Machine-learning estimates, not calculations

ML-estimated r2SCAN+rVV10 predicts that Pnma MgB4(100) on P212121 BaSiO3(001) has an interfacial work of separation of 1.03 J/m^2.
ML-estimated r2SCAN+rVV10 predicts that the hexagonal Sc5Si3(10-10)/hexagonal LaZn5(10-10) interface has an interfacial work of separation of 2.6 J/m^2.
ML-estimated r2SCAN+rVV10 gives the hexagonal WN(0001)/hexagonal CdSe(10-10) interface (remark: this method failed a lab check: work of separation) an interfacial work of separation of 1.98 J/m^2.
ML-estimated r2SCAN+rVV10 gives the cubic HfC(100)/orthorhombic PtO2(110) interface (remark: this method failed a lab check: work of separation) an interfacial work of separation of 2.74 J/m^2.
ML-estimated r2SCAN+rVV10 predicts that Fm-3m LaMg3(100) on R-3m Bi4Se3(0001) has an interfacial work of separation of 2.43 J/m^2.
ML-estimated r2SCAN+rVV10 predicts that the cubic Cs(100)/orthorhombic CaTiO3(010) interface (remark: this method failed a lab check: work of separation) has an interfacial work of separation of 0.85 J/m^2.
ML-estimated r2SCAN+rVV10 predicts that Y(0001) on anti-CdI2-type Nb2C(01−11) (remark: this method has passed no lab check, and failed one on pairs that react) has an interfacial work of separation of 2.97 J/m^2.
ML-estimated r2SCAN+rVV10 gives the cubic LiGa(111)/tetragonal Y2BiO2(101) interface an interfacial work of separation of 1.29 J/m^2.